Estimated by a model fitted to DFT

monoclinic ZrO2, nearest-neighbor pair of an extra, interstitial nickel atom and phosphorus substituting for oxygen by ML-HSE06 (remark: shallow levels aren't counted) => transition level for +5/+3 relative to the VBM 2.07 eV